Predictions of a model fitted to DFT for materials that may not exist:

| compound | symmetry | system | functional | result |
|---|---|---|---|---|
| PrVRh₂Bi₂ | Pmn2₁ | - | ML-r2SCAN + SOC | α (VB spin splitting) 0.3435 eV Å |
| Y₄SbTe₃ | Cm | - | ML-r2SCAN+rVV10 | hyperbolic spectral bandwidth Δ(ħω) 0.000 eV |
| Y₂IrSi | P4/mmm | - | ML-DFT-r2SCAN | imaginary part of the dielectric constant due to interband transitions at 3 eV 12.3 |
| TaPtSi | Pnma | - | ML-DFT-r2SCAN | reflectivity at 633 nm 49.7 % |
| YNb₃C₃ | Cmcm | - | ML-DFT-r2SCAN | bulk resistivity × electron mean free path 21.7 ×10⁻¹⁶ Ω m² |
| niobium pentoxide (Nb₂O₅) | Pnma | - | ML-DFT-HSE06 | volume per atom 15.1 Å³/atom |
| Cd₃Ga₂Si₄O₁₄ | C2 | - | ML-DFT-r2SCAN | binding energy of the electron polaron 125 meV |
| Cs₂CeZrS₅ | P2₁2₁2₁ | at 300 K | ML-r2SCAN+rVV10 | κph with boundary scattering for 100 nm grains 0.75 W/m-K |